Surrogate-model predictions

Within surrogate r2SCAN+rVV10, TaN(100) [Fm-3m] on LiGa(111) [Fd-3m] is found to have an interface separation energy of 1.57 J/m².
Within surrogate r2SCAN+rVV10, ZrS<sub>2</sub>(0001) [P-3m1] on La<sub>2</sub>Pd<sub>2</sub>O<sub>5</sub>(100) [P4<sub>2</sub>/m] is found to have an interface separation energy of 0.44 J/m².